formula	method	remark	barrier height Φ$_{Bp}$ [eV]
P42/mnm TaO2(100) on R-3m Bi2Te3(0001)	ML-r²SCAN+rVV10 with HSE06 band edges	this method failed a lab check	0.90
tetragonal CrO$_2$(100) deposited on monoclinic SrAl$_4$O$_7$(100)	ML-r²SCAN+rVV10 with HSE06 band edges	this method failed a lab check	1.75
C49 ZrSi$_2$(001) deposited on hexagonal YCuO$_2$(10-10)	ML-r²SCAN+rVV10 with HSE06 band edges	this method failed a lab check	2.36
face-centered cubic Rh(110) deposited on cubic antiperovskite Sr$_3$BiN(100)	ML-r²SCAN+rVV10 with HSE06 band edges	this method failed a lab check	0.17
orthorhombic SrSn(111) deposited on monoclinic ScAl$_3$N$_4$(010) [wurtzite (11-20)]	ML-r²SCAN+rVV10 with HSE06 band edges	this method failed a lab check	2.92
orthorhombic PdSi(011) deposited on triclinic HfZrO$_4$(001) [baddeleyite (001)]	ML-r²SCAN+rVV10 with HSE06 band edges	this method failed a lab check	4.20
Pm-3m YMg(100) on P21/m PbTi3O7(100), fit 3	ML-r²SCAN+rVV10 with HSE06 band edges	this method failed a lab check	2.83
hexagonal Zr$_3$Al$_3$C$_5$(0001) deposited on triclinic In$_4$Sn$_3$O$_{12}$(001)	ML-r²SCAN+rVV10 with HSE06 band edges	this method failed a lab check	3.39
tetragonal YB$_4$(001) deposited on stannite-type Cu$_2$CdSnTe$_4$(001)	ML-r²SCAN+rVV10 with HSE06 band edges	this method failed a lab check	0.21
rhombohedral Ni$_3$Se$_2$(10-11) deposited on cubic SiGe(110)	ML-r²SCAN+rVV10 with HSE06 band edges	this method failed a lab check	0.23
Fm-3m Cu(100) on I41/a SrMoO4(001)	ML-r²SCAN+rVV10 with HSE06 band edges	this method failed a lab check	4.52
cubic PrB$_6$(111) deposited on tetragonal FeGa$_3$(001)	ML-r²SCAN+rVV10 with HSE06 band edges	this method failed a lab check; 4f levels left out	0.54
Fm-3m Pt(100) on P4/nmm ThOTe(001)	ML-r²SCAN+rVV10 with HSE06 band edges	this method failed a lab check	0.67
I41/amd YSi2(001) on Pm-3m RbAu(110)	ML-r²SCAN+rVV10 with HSE06 band edges	this method failed a lab check	0.42
rutile-type IrO$_2$(110) deposited on monoclinic As$_2$Se$_3$(010)	ML-r²SCAN+rVV10 with HSE06 band edges	this method failed a lab check	0.68
hexagonal Hf$_3$Al$_3$C$_5$(0001) deposited on tetragonal SrMoO$_4$(112)	ML-r²SCAN+rVV10 with HSE06 band edges	this method failed a lab check	4.72